Co2Y3Si3 (space group Cmcm, orthorhombic), (001) face / ML-DFT-r2SCAN / HCOO adsorption energy using the regularized-restored SCAN (r²SCAN) functional -3.80 eV
La (space group P63/mmc), dilute Al solute / ML-DFT-r2SCAN / ΔH_sol (elemental solute reference) -0.65 eV
La2O2Se (space group P-3m1, trigonal), N_Se, in the growth that favours it most / ML-r²SCAN with HSE06 band edges (remark: further charges may be stable) / formation energy (EF = Eg/2) 1.46 eV
PbBa3Br8 (space group P63mc, hexagonal) / ML-HSEsol / estimated bandgap energy 4.71 eV
In2TiGe (space group I4/mmm, tetragonal) / ML-DFT-r2SCAN / E_form -0.12 eV atom⁻¹
Y(0001)/rhombohedral trifluoride-structured AlF3(11−20) interface / ML-r²SCAN+rVV10 (remark: this method failed a lab check) / reversible work per unit area to separate the interface into two free surfaces 1.41 J/m^2
BeZnTe2 (space group Pmn21, orthorhombic), F_Te / ML-r²SCAN+rVV10 with HSE06 band edges (remark: further charges may be stable) / (-1/0) CTL above the VBM 0.93 eV
film of CdV on amorphous ZrO2, with 7 O/nm² at the interface / ML-DFT-r2SCAN (remark: a learned potential made the glass) / rigid work of separation 2.65 J/m^2
TaBiO4 (space group I41/amd, tetragonal) / ML-DFT-r2SCAN / r2SCAN electronic dielectric constant 4.95
junction between KTaO3 and AgNbO3, pseudomorphic on PbSnO3(001) / an ML model of a dielectric-dependent hybrid + SOC (remark: this method failed a lab check) / VBO (first layer relative to the second layer) -0.71 eV
CuMgO2 (space group R-3m, rhombohedral), (02-21) face / ML-r²SCAN+U / ionization potential 4.96 eV
GaAsO4 (space group P21/c, monoclinic) / ML-r²SCAN+rVV10, with HSE06's ε∞ / εs 11.4